# ML estimates for known or invented materials (not simulated directly)

## Hf4CuSi4 contact on 6H-SiC(000-1)
ML-r²SCAN results
interfacial energy per unit area (γ_int): 1.74 J m⁻²

## Sc5Si3 contact on ZnTe(001)
ML-r²SCAN results
interfacial energy per unit area (γ_int): -0.09 J m⁻²

## NbAu2 on Cd2SeTe(110)
ML-r²SCAN results
interfacial energy per unit area (γ_int): 0.98 J m⁻²

## ScB12 contact on Si(111)
ML-r²SCAN results
interfacial energy per unit area (γ_int): 1.32 J m⁻²

## VNi2Ga on diamond(111)
ML-r²SCAN results
interfacial energy per unit area (γ_int): 3.18 J m⁻²

## ErAu on InGaP2(001)
ML-r²SCAN results
interfacial energy per unit area (γ_int): -0.53 J m⁻²

## HfAl3 contact on β-Ga2O3(001)
ML-r²SCAN results
interfacial energy per unit area (γ_int): -1.90 J m⁻²

## YB2 on AlN(000-1)
ML-r²SCAN results
interfacial energy per unit area (γ_int): 1.72 J m⁻²